Machine-learning estimates, not calculations

1. wurtzite ZnO, nearest-neighbor pair of a fluorine interstitial and the zinc vacancy: ML-HSE06 E_B (neutral) 2.05 eV
2. diamond-cubic Ge (Fd-3m), Au on the Ge sublattice immediately neighbouring the V_Ge defect: estimated HSE06 fixed-charge binding energy for Au_Ge(-1) + v_Ge(-2) → Au_Ge–v_Ge(-3) 1.37 eV
3. AlAs, +2 state of the Mo interstitial, zinc-blende: estimated r2SCAN migration barrier 1.5 eV
4. wurtzite GaN, nearest-neighbor pair of a Li interstitial and C replacing a Ga atom: estimated HSE06 Fermi-level-dependent binding energy at the conduction band's bottom 0.95 eV
5. rhombohedral LaAlO3, Ag_La-Cd_La pair: surrogate HSE06 complex binding energy for total charge -3 -0.07 eV
6. anatase TiO2, empty Ti lattice site paired with an interstitial Na atom at nearest-neighbour distance: ML-HSE06 binding energy for all-neutral constituents 2.46 eV
7. quartz-type GeO2, Li at a site normally held by Ge directly beside an extra Na atom between lattice sites: ML-predicted HSE06 energy lowering upon pairing, Li_Ge(-1) + Na_i(+1) → Li_Ge–Na_i(0) 1.93 eV
8. monoclinic ZrO2 (P21/c), Na at an interstitial site with one Se atom in place of a host O atom as its nearest neighbour: ML-estimated HSE06 (remark: shallow levels aren't counted) transition level above valence band (+5/+3) 0.77 eV
9. wurtzite BeO (P63mc), Cl on O's site next to interstitial Cl: ML-predicted HSE06 complex binding energy for total charge +1 0.68 eV
10. monoclinic HfO2 (P21/c), As atom occupying an O site paired with substitutional P on the Hf sublattice: ML-HSE06 complex binding energy, As_O(+5) + P_Hf(+1) → As_O–P_Hf(+6) 1.13 eV
11. α-SnO (P4/nmm), complex of Cl substituting for O and Ba substituting for Sn at nearest-neighbour separation: ML-HSE06 E_B (neutral) 0.06 eV
12. zinc-blende GaP (F-43m), Ta on Ga's site next to Zr on Ga's site: ML-HSE06 (remark: shallow levels aren't counted) +3/+2 transition level relative to the CBM (downward) 1.8 eV
13. CdTe (F-43m), mobile interstitial Au [+1], zinc-blende: ML-HSE06 activation energy for migration 0.41 eV
14. HfZrO4 (Pc), Ga on O's site next to Ta on Hf's site, an ordered alloy: estimated HSE06 binding energy, neutral complex from neutral partners 2.48 eV
15. 4H-SiC, single O interstitial with the Ba_Si substitutional defect as its nearest neighbour: surrogate HSE06 (remark: shallow levels aren't counted) transition level above valence band (-1/-2) 2.16 eV
16. In2O3 (Ia-3), interstitial Ti carrying total charge +2, bixbyite: ML-predicted r2SCAN migration enthalpy 1.53 eV
17. ZrSiO4 (I41/amd), first-neighbour pair formed by Sc at a site normally held by Si and a single Sr atom replacing Zr: ML-estimated HSE06 stabilization energy of the pair in Sc_Si(-1) + Sr_Zr(-1) → Sc_Si–Sr_Zr(-2) -0.03 eV
18. wurtzite AlN (P63mc), Ag on Al's site next to interstitial vanadium (V, which isn't a vacancy): ML-predicted HSE06 pair binding energy for Ag_Al′′ + vanadiumᵢ× -> (Ag_Al–vanadiumᵢ)′′ (positive means attraction) 0.74 eV
19. La2O3 (P-3m1), phosphorus hopping via vacancies, hexagonal, on O's site, paired with a vacancy of O, charge +1: estimated HSE06 diffusion barrier 1.7 eV
20. β-Si3N4, P on the Si site paired with a Na atom at an interstitial site: ML-HSE06 binding energy of the pair in charge state +2 -0.65 eV
21. zinc-blende GaAs, N_As-Ta_Ga complex: ML-HSE06 binding energy of the neutral pair 0.5 eV
22. zinc-blende GaSb, single Na atom replacing Ga adjacent to one Te atom in place of a host Sb atom: ML-estimated HSE06 complex binding energy, Na_Ga(-2) + Te_Sb(+1) → Na_Ga–Te_Sb(-1) 0.87 eV
23. alpha-quartz SiO2 (P3221), complex of Li replacing a Si atom and Sr at a Si site: surrogate HSE06 neutral complex dissociation energy 4.35 eV
24. hexagonal BN, C_B-Fe_i pair: ML-estimated HSE06 charge-neutral pair binding energy 1.15 eV